Estimates for ideal, clean interfaces

Calculations on Nb2GaC (0001) on top of 4H SiC (0001)B with ML-r2SCAN+rVV10 (remark: this method failed a lab check: work of separation) yield a work of separation W_sep of 5.8 J m⁻².